Estimates from a network trained on simulations for known or invented materials (not first-principles results).

We ran ML-hybrid DFT (HSE06) on a missing La atom (VLa) in BaLaCuSe3 in Pnma (remark: further charges may be stable) and found that its acceptor level (−/0) above Ev is 0.39 eV.